Surrogate-model predictions

Substitutional platinum adjacent to a vanadium interstitial defect in diamond cubic Si in Fd-3m, No. 227 was studied in surrogate HSE06 (remark: shallow levels aren't counted), where its (1+/0) CTL below the CBM equals 0.52 eV.